Surrogate-model predictions

compound & functional & remark & ideal work of separation (W_sep) [J m-2] \\
\hline
hexagonal Sc5Si3(10-10) on top of face-centered cubic Au(110) & ML-predicted r2SCAN+rVV10 & - & 3.5 \\
Pm-3m HfRu(110) on P212121 BaGeO3(001) & ML-predicted r2SCAN+rVV10 & this method failed a lab check: work of separation & 1.6 \\
trigonal SiO2(01-11) on top of tetragonal AlGaAs2(112) [zincblende (110)] & ML-predicted r2SCAN+rVV10 & - & 1.1 \\
hexagonal TaB2(10-11) on top of hexagonal LiPd(10-11) & ML-predicted r2SCAN+rVV10 & - & 2.5 \\
P63/mmc Ti3AlC2(0001) on Fd-3m HfMo2(100) & ML-predicted r2SCAN+rVV10 & - & 4.2 \\
Pnnm Ti2Se(100) on Fm-3m TaN(100) & ML-predicted r2SCAN+rVV10 & - & 2.4 \\
β-TeO3(0001) on top of rhombohedral ZnTiO3(0001) & ML-predicted r2SCAN+rVV10 & - & 2.3 \\
tetragonal Nb5Ge3(211) on top of face-centered cubic Au(111) & ML-predicted r2SCAN+rVV10 & - & 3 \\
cubic RuAl(110) on top of tetragonal FeGa3(001) & ML-predicted r2SCAN+rVV10 & this method failed a lab check: work of separation & 3.3 \\
orthorhombic perovskite SrNbO3(010) on top of PbFCl-type LaSF(001) & ML-predicted r2SCAN+rVV10 & this method failed a lab check: work of separation & 1.6 \\
trigonal ZrTe2(0001) on top of trigonal MgI2(0001) & ML-predicted r2SCAN+rVV10 & this method failed a lab check: work of separation & 0.2 \\
Fm-3m Au(100) on I4/mmm WSi2(101) & ML-predicted r2SCAN+rVV10 & - & 2.8 \\
body-centered cubic Li(100) on top of cubic Ir(110) & ML-predicted r2SCAN+rVV10 & - & 3.7 \\
cubic ZrB12(100) on top of t-HfO2(001) & ML-predicted r2SCAN+rVV10 & this method failed a lab check: work of separation & 2.2 \\
cubic ScSb(100) on top of hexagonal Nb2AlC(0001) & ML-predicted r2SCAN+rVV10 & - & 2.9 \\
cubic HfRu(111) on top of hexagonal Zn(10-10) & ML-predicted r2SCAN+rVV10 & - & 3.7 \\
cubic TaIr3(111) on top of hexagonal Cd(0001) & ML-predicted r2SCAN+rVV10 & - & 2.7 \\
B2 ThTe(111) on top of cubic Laves phase NdMg2(111) & ML-predicted r2SCAN+rVV10 & - & 1.9 \\
monoclinic TaSe3(001) on top of cubic ZnTe(110) & ML-predicted r2SCAN+rVV10 & this method failed a lab check: work of separation & 0.3 \\
P63/mmc Hf(10-11) on Im-3m V(110) & ML-predicted r2SCAN+rVV10 & - & 4.2 \\
body-centered cubic Li(111) on top of hexagonal TaB2(10-11) & ML-predicted r2SCAN+rVV10 & - & 2.2 \\
CuAu-type NbIr(110) on top of α-Al(100) & ML-predicted r2SCAN+rVV10 & - & 5.1 \\
hexagonal Mg(0001) on top of tetragonal Cu2CdGeSe4(103) & ML-predicted r2SCAN+rVV10 & this method failed a lab check: work of separation & 1 \\
P63/mmc La(0001) on C2/c Ta2O5(110) & ML-predicted r2SCAN+rVV10 & this method failed a lab check: work of separation & 2.4 \\